formula; symmetry; case; functional; remark; result
amorphous Si70Ac30 oxide; -; -; an ML model of a learned potential; -; specific mass 3.53 g/cc
BaYNaTe3; No. 63; -; ML-r2SCAN+rVV10; -; directionally averaged lattice thermal conductivity κ_l at 300 K for a monoisotopic composition (Peierls–Boltzmann equation, r2SCAN) 1.48 W/m·K
Pm-3m TmTl(110) deposited on I-43d Bi4Si3O12(110); -; -; ML-r2SCAN+rVV10; this method failed a lab check; separation work 2.57 J/m^2
Al-terminated Ti3AlC2(0001) with a Pt(111) overlayer; -; -; ML-r2SCAN+rVV10; this method failed a lab check; ideal work of separation (W_sep) 4.85 J/m^2
InxGa1−xAs (x = 0.875)/In0.4375Ga0.5625As0.0625Sb0.9375 heterojunction (substrate: InP(110)); -; -; ML-HSE06+SOC; this method failed a lab check; band offset CBM(In0.4375Ga0.5625As0.0625Sb0.9375) − CBM(In0.875Ga0.125As) 0.57 eV
B18.7Sn7.9Al6Hf4.9O62.5 glass; -; -; ML-r2SCAN+rVV10; a learned potential made the glass; Young modulus 89 GPa
film of Cmcm ScGe2(010) on Pmna PdP2O6(210); -; -; ML-r2SCAN+rVV10 with HSE06 band edges; this method failed a lab check; electron Schottky barrier 2.37 eV
Na2Ho2V6Zn3S16; No. 46; -; ML-r2SCAN+rVV10; -; formation energy -1.38 eV atom⁻¹
GaAs/Al0.8125Ga0.1875As0.75P0.25 heterojunction (substrate: Ge(001)); -; -; ML-HSE06+SOC; this method failed a lab check; band offset CBM(Al0.8125Ga0.1875As0.75P0.25) − CBM(GaAs) 0.05 eV
Al0.125Ga0.875As0.125Sb0.875/AlxGa1−xSb (x = 0.625) heterojunction (substrate: InP(001)); -; -; ML-HSE06+SOC; this method failed a lab check; band offset VBM(Al0.125Ga0.875As0.125Sb0.875) − VBM(Al0.625Ga0.375Sb) 0.12 eV
Rh7IrPt4; No. 164; -; ML-r²SCAN; -; shear modulus 129 GPa
La8GaSi3P2; No. 31; -; ML-r²SCAN; -; formation energy -0.97 eV atom⁻¹
CdTe; P63mc; interstitial Li; ML-r2SCAN+rVV10 with HSE06 band edges; further charges may be stable; ε(0/+) − E_v 1.66 eV
Cd4BeTe5; No. 160; Te antisite on the Be site, defect formation energy minimized over growth conditions; ML-r2SCAN+rVV10 with HSE06 band edges; further charges may be stable; defect formation enthalpy with the Fermi energy at midgap 1.01 eV
NpPaTe2H2Se2; No. 12; 300 K; ML-r2SCAN+rVV10; -; lattice thermal conductivity κ_pure of isotopically pure material 4.2 W/m·K
In0.4375Ga0.5625As0.875P0.125/In0.5Ga0.5As0.3125P0.6875 heterojunction (substrate: AlAs0.1875P0.8125(110)); -; -; ML-HSE06+SOC; this method failed a lab check; band offset VBM(In0.4375Ga0.5625As0.875P0.125) − VBM(In0.5Ga0.5As0.3125P0.6875) 0.35 eV
CdxMg1−xTe (x = 0.625)/CdS1−xTex (x = 0.875) heterojunction (substrate: CdTe(001)); -; -; ML-HSE06+SOC; this method failed a lab check; band offset VBM(Cd0.625Mg0.375Te) − VBM(CdS0.125Te0.875) -0.20 eV
AlF3(10−10) with a Ca(001) overlayer; -; -; ML-r2SCAN+rVV10; this method failed a lab check; ideal work of separation (W_sep) 1.20 J/m^2
BaPoO3(110) slab; No. 19; -; ML-r²SCAN; -; specific surface energy 0.45 J/m^2
K2TiO2Te; No. 63; -; ML-HSE06 with spin-orbit coupling where it matters, over all directions; -; average electron effective mass 1.23 mₑ
SrLi3CaP4O3; No. 12; Sr vacancy, defect formation energy minimized over growth conditions; ML-r2SCAN+rVV10 with HSE06 band edges; further charges may be stable; defect formation enthalpy with the Fermi energy at midgap 1.86 eV
Sc5Si3 on Si(110), with segregated In; -; -; ML-r²SCAN; -; specific interface energy γ_i 0.72 J/m^2
HgCdTe2; No. 160; interstitial H atom; an ML model of the study of a defect (r2SCAN+rVV10, against HSE06's band edges); further charges may be stable; defect formation energy E_f (E_F at midgap, most favorable chemical potentials) 1.43 eV
MgNi3Ga9; No. 12; -; ML-r²SCAN; -; shear modulus 38.4 GPa
bilayer AlNH3F3; -; -; ML-r2SCAN+rVV10; this method failed a lab check; interfacial work of separation 0.575 J/m^2
KAg2TaTe4; No. 156; -; ML-r2SCAN+rVV10; without LO-TO splitting; highest-frequency Γ mode without LO–TO splitting 207 cm-1
WC-terminated W2C(110) with a CoAl(110) overlayer; -; -; ML-r2SCAN+rVV10; this method failed a lab check; ideal work of separation (W_sep) 3.96 J/m^2
MoO2(−101) with a Ni(001) overlayer; -; -; ML-r2SCAN+rVV10; this method failed a lab check; ideal work of separation (W_sep) 2.21 J/m^2
Cu4SnPt2S4O3; P321; -; ML-HSE; -; estimated bandgap 0.48 eV
ZnGaAlTeS3; No. 1; -; ML-r2SCAN+rVV10; -; m_h 0.96 mₑ
Sc8Ta3Pt3C7; No. 160; -; ML-r²SCAN; -; shear modulus 86 GPa
BaMgAl2Sn3Ru3; No. 123; -; ML-r2SCAN, quasi-harmonic to first order; -; average linear CTE at 300 K (r2SCAN) 10.5 10⁻⁶/K